{"formula": "RhBO3", "sg": "P63/m", "case": "(12-30) surface", "xc": "ML-DFT (r2SCAN)", "ionization potential [eV]": 5.96}
{"formula": "Sn2S3", "sg": "Pnma", "case": "(001) surface", "xc": "ML-r2SCAN+rVV10", "ionization potential [eV]": 5.49}
{"formula": "TiSb6Pb2O21", "sg": "P2_1/c", "case": "(0 0 1) surface plane", "xc": "ML-DFT (r2SCAN)", "ionization potential [eV]": 7.54}
{"formula": "BiAlO3", "sg": "R-3", "case": "(10-14) surface", "xc": "ML-r2SCAN+rVV10", "ionization potential [eV]": 5.72}
{"formula": "SrNi2F6", "sg": "C2/m", "case": "(110) surface", "xc": "ML-r2SCAN+U", "ionization potential [eV]": 7.08}
{"formula": "KMgTlTe2", "sg": "Pbcn", "case": "(0 0 1) surface plane", "xc": "ML-r2SCAN+rVV10", "ionization potential [eV]": 4.48}
{"formula": "GdPaSn2V8O28", "sg": "P-1", "case": "(01-1) surface", "xc": "ML-DFT (r2SCAN)", "ionization potential [eV]": 7.92}
{"formula": "Ca2CuZn2As3", "sg": "P63/mmc", "case": "(10-13) surface", "xc": "ML-r2SCAN+rVV10", "ionization potential [eV]": 3.70}